Machine-learning estimates, not calculations

ML-HSE06 run on InGaZnO4 in P2/m, K on Zn's site next to La on Ga's site, an ordered alloy finished: binding energy (positive if they attract) (between neutral defects) = 0.27 eV
ML-r2SCAN run on ZnO (zinc monoxide), diffusion of the Ti_Zn-V_Zn complex, charge state 0 finished: migration barrier = 1.5 eV
surrogate r2SCAN run on BeO in P63mc, Ta migration by the interstitial mechanism, wurtzite, charge +1 finished: migration barrier = 1.98 eV
ML-HSE06 run on monoclinic HfO2 in P21/c, Ag on Hf's site next to interstitial Ni finished: binding energy (positive if they attract) (between neutral defects) = 5.33 eV
ML-predicted HSE06 run on θ-aluminum(III) oxide in C2/m, #12, Be_Al-C_i associate (remark: shallow levels aren't counted) finished: transition level above valence band (-1/-2) = 5.64 eV
ML-HSE06 run on rhombohedral LaAlO3 in R-3c, Mn on Al's site next to W on Al's site (remark: shallow levels aren't counted) finished: transition level above valence band (-2/-3) = 5.26 eV
estimated HSE06 run on α-quartz GeO2 in P3121, Ga on Ge's site next to Sn on Ge's site finished: binding energy (positive if they attract) (Ga_Ge(0) + Sn_Ge(0) → Ga_Ge–Sn_Ge(0)) = 0.17 eV
estimated HSE06 run on 4H-carborundum, Al_Si-Ti_C associate (remark: shallow levels aren't counted) finished: transition level below conduction band (+1/0) = 2.13 eV